Predictions of a model fitted to DFT for real and hypothetical materials.

Al1 Gd2 In1 O6 in P2$_1$/c was studied in ML-HSE06 (remark: without LO-TO splitting), where its highest zone-center phonon frequency equals 686 cm-1. Within ML-r2SCAN, the Fe1 Hf1 Mn1(031) surface in Imma is found to have a work function of 3.8 eV.